Machine-learning estimates, not calculations

1. Be2C(111) (Fm-3m) with a Lu(10-11) (P63/mmc) overlayer: ML-r2SCAN+rVV10 (remark: this method failed a lab check: work of separation) work of interfacial separation 1.5 J/m2
2. Pnma SrRuO3(010) on Pm-3m SrTiO3(100): ML-r2SCAN+rVV10 (remark: this method failed a lab check: work of separation) work of interfacial separation 3.1 J/m2